Estimated by a model fitted to DFT

Q: What does estimated r²SCAN+rVV10 give for a B1 NdSb (100)/tetragonal Sn (110) stack?
A: The W_sep is 0.97 J/m².

Task: estimate the estimated r²SCAN+rVV10 result for P63/mcm Zr5Si3(10-10) on Pm-3m BaMoO3(110).
Answer: W_sep 2.7 J/m²

Q: What does estimated r²SCAN+rVV10 give for an orthorhombic ScSi (111)/tetragonal MoSi2 (101) stack?
A: The W_sep is 2.69 J/m².

Q: What does estimated r²SCAN+rVV10 give for a B1 NdSb (100)/face-centered cubic Pt (100) stack?
A: The W_sep is 3.1 J/m².

Task: estimate the estimated r²SCAN+rVV10 result for a cubic ScAl3 (111)/rhombohedral AlF3 (0001) stack (remark: this method failed a lab check: work of separation).
Answer: W_sep 0.61 J/m²

Task: estimate the estimated r²SCAN+rVV10 result for Pm-3m FeCo(110) on C2/c LaNbO4(22-1) (remark: this method failed a lab check: work of separation).
Answer: W_sep 1.28 J/m²

Q: What does estimated r²SCAN+rVV10 give for a trigonal Ti3O (10-10)/hexagonal Na3Sb (0001) stack (remark: this method failed a lab check: work of separation)?
A: The W_sep is 1.12 J/m².

Task: estimate the estimated r²SCAN+rVV10 result for I4/mcm Ta2B(001) on P63/mmc Zr2InN(0001).
Answer: W_sep 4.63 J/m²

Q: What does estimated r²SCAN+rVV10 give for Ag (111) on a WSi-terminated W5Si3 (110) substrate (remark: this method has passed no lab check, and failed one on pairs that react)?
A: The W_sep is 2.81 J/m².

Task: estimate the estimated r²SCAN+rVV10 result for a hexagonal Ti2AlC (0001)/stannite-type Cu2CdGeTe4 (103) stack (remark: this method failed a lab check: work of separation).
Answer: W_sep 3.21 J/m²

Task: estimate the estimated r²SCAN+rVV10 result for a body-centered cubic Nb (110)/orthorhombic Cu2ZnSiS4 (110) stack (remark: this method failed a lab check: work of separation).
Answer: W_sep 1.95 J/m²

Task: estimate the estimated r²SCAN+rVV10 result for a hexagonal CuS (0001)/hexagonal Be (10-10) stack.
Answer: W_sep 2.04 J/m²